Surrogate-model predictions

Within surrogate HSE, a defect pair of C incorporated on the Hf sublattice and K incorporated on the Hf sublattice in orthorhombic HfO2 [Pca21, #29] is found to have an association energy ((C_Hf–K_Hf)[5-] from C_Hf[2-] + K_Hf[3-], > 0 is attractive) of 0.23 eV.